Properties predicted by machine learning for real and hypothetical materials

crystal & space group & system & method & result \\
\hline
Ag3NbS4 & P-43m & - & ML-r²SCAN+rVV10 and r²SCAN & largest shear d 6.6 pC/N \\
Sc₄AlGa₇N₁₂ & Cm & at 300 K & ML-r²SCAN & frequency below which heat is carried (90%) 196 cm-1 \\